Estimated by a model fitted to DFT

| formula | method | remark | work of separation [J/m²] |
|---|---|---|---|
| Tl(0001) on Sb2O3(100) (valentinite structure) | ML-r2SCAN+rVV10 | this method failed a lab check: a work of adhesion's change between two substrates | 0.2 |
| Zr(0001) on a SrVO3(110) substrate | ML-r2SCAN+rVV10 | this method has passed no lab check, and failed one on pairs that react | 3.1 |
| I41md NbAs(001) on I4/mcm CuAl2(110) | ML-r2SCAN+rVV10 | - | 3.7 |
| cubic Co2MnSi(111) on top of rhombohedral NaInSe2(10-11) | ML-r2SCAN+rVV10 | this method failed a lab check: work of separation | 1.7 |
| R-3m CaGa2As2(11-20) on Fm-3m PbSe(100) | ML-r2SCAN+rVV10 | - | 0.6 |
| cubic Po(100) on top of trigonal SiTe2(01-11) | ML-r2SCAN+rVV10 | - | 0.4 |
| I41/amd Sn(101) on I-42d ZnCN2(110) | ML-r2SCAN+rVV10 | this method failed a lab check: work of separation | 0.5 |
| orthorhombic SrZrO3(001) on top of monoclinic ZrS3(001) | ML-r2SCAN+rVV10 | - | 0.4 |